{"compound": "K4Mo2O6Te2·3H2O", "space_group": "C2/c", "system": "(31-1) facet", "method": "ML-r2SCAN meta-GGA", "γ_surf [J m⁻²]": 0.21}
{"compound": "Sm3Cr4Sn4", "space_group": "Immm", "method": "ML-r2SCAN meta-GGA", "plasma frequency ω_p [eV]": 1.89}